Estimates, from a fitted model

# ML-estimated elastic modulus [gigapascals]; ML-estimated thermal conductivity [W m⁻¹ K⁻¹]
TbPRu2C = 244 13
ZrCS4 = 29.8 3.5
Nb0.67V0.33C = 484 32
BaZrSe3 = 67 0.79
Ru1.66Fe1.34 = 343 43
W6Cl2O11 = 145 9
Nd2SNO = 130 3.4
Ce0.41Ho0.59 = 42.9 8
Zr5Ge4 = 205 10
Mg2.99Y0.01P2 = 81 5.4
La2Zr1.8Ge0.2O7 = 210 2.0
Ta0.14V0.86C = 470 25
Ca6H2Se3 = 75 2.8
AlSr2Ge2 = 77 2.3
Nb0.7Hf0.3B2 = 547 80
Ge5Pd6 = 129 16
S2Cl2O = 15.2 1.6
Yb2Er2Lu6Ge6O27 = 169 3.3
Ta2.37Ti5.63O0.02 = 74 11
Nb2AlN = 282 24
Ru0.0036Ti0.3564Ta0.43V0.21C = 502 18
Sc2Te2Cr2O13 = 226 6.7
RbNbP2O8 = 59 2.6
Pt3.29Rh0.71 (Fm-3m, #225) = 194 53